A fitted model's guesses for possibly hypothetical materials (not calculations).

* AgVO3·H2O (space group Pnma), F on O's site: ML-r2SCAN+rVV10 with HSE06 band edges (remark: further charges may be stable) transition level above valence band (0/-1) 3.0 eV
* 58.7In2O3·27SiO2·14.3GeO2 glass: ML-DFT (r2SCAN) (remark: a learned potential made the glass) static dielectric constant 13